ML estimates (not first-principles results):

ReAg2I5Br [I4mm]
functional: ML-r²SCAN+rVV10
electron band mass: 1.70 m_e

Ca3As2P [P-62m]
functional: ML-r²SCAN+rVV10
electron band mass: 0.244 m_e

CsK2Li3Np3S9 [P-1]
functional: ML-r²SCAN+rVV10, without spin-orbit coupling, over all directions
electron band mass: 11.4 m_e

Dy3(TcO3)4F [P63mc]
functional: ML-r2SCAN
electron band mass: 7.5 m_e

Tl3S2 [P21/m]
functional: ML-r²SCAN+rVV10
electron band mass: 0.42 m_e

wurtz-kesterite ZnCu2SiS4
functional: ML-r2SCAN
electron band mass: 0.258 m_e

AlFe2YTe6 [C2/c]
functional: ML-r²SCAN+rVV10
electron band mass: 1.91 m_e

Bi2GaK4F13 [Cmcm]
functional: ML-r2SCAN
electron band mass: 1.67 m_e

RbUV2Cu5O12 [P-1]
functional: ML-r²SCAN+U
electron band mass: 13.4 m_e

Pb4Mg2Si3O15S [P2_1]
functional: ML-r2SCAN
electron band mass: 0.92 m_e

LaTlSiS4 [P-42m]
functional: ML-r²SCAN+rVV10
electron band mass: 1.03 m_e

Eu2SI2 [R-3m]
functional: ML-r²SCAN+rVV10
electron band mass: 0.68 m_e